# Machine-learning estimates for real and hypothetical materials (not simulated directly)

When Mg_{Y} in YAl₃C₃ (P6₃/mmc, hexagonal) (growth conditions most conducive to defect formation) is calculated with ML-r2SCAN with HSE06 band edges (remark: further charges may be stable), the defect formation energy with EF halfway between the VBM and CBM is 0.51 eV.
We ran ML-r2SCAN with HSE06 band edges on Al_{Y} in YCuOSe (P4/nmm, tetragonal) (growth conditions most conducive to defect formation) (remark: further charges may be stable) and found that its defect formation energy with EF halfway between the VBM and CBM is 1.72 eV.
We ran an ML model of the study of a defect (r2SCAN, against HSE06's band edges) on Agᵢ in KInSb₂ (P4₂/mnm, tetragonal) (remark: further charges may be stable) and found that its ΔEf of the defect at midgap under optimal growth conditions for its formation is 0.68 eV.
We ran an ML model of the study of a defect (r2SCAN, against HSE06's band edges) on interstitial H in GaS (I4/mmm) (remark: further charges may be stable) and found that its ΔEf of the defect at midgap under optimal growth conditions for its formation is 1.46 eV.
When Hᵢ in MgZnSe₂ (R3m, rhombohedral) (growth conditions most conducive to defect formation) is calculated with ML-r2SCAN+rVV10 with HSE06 band edges (remark: further charges may be stable), the defect formation energy with EF halfway between the VBM and CBM is 1.86 eV.
We ran ML-r2SCAN with HSE06 band edges on Ge_{Cu} in CuGa₂GeO₆ (Pnma, orthorhombic) (growth conditions most conducive to defect formation) (remark: further charges may be stable) and found that its defect formation energy with EF halfway between the VBM and CBM is 0.92 eV.
When Cu on Sb's site in AgCuSb2S4 (I-42m) (in the growth that favours it most) is calculated with ML-r2SCAN with HSE06 band edges (remark: further charges may be stable), the defect formation energy with EF halfway between the VBM and CBM is 0.53 eV.
We ran ML-r2SCAN with HSE06 band edges on Al_{Si} in X1-Y₂SiO₅ (growth conditions most conducive to defect formation) (remark: further charges may be stable) and found that its defect formation energy with EF halfway between the VBM and CBM is -0.25 eV.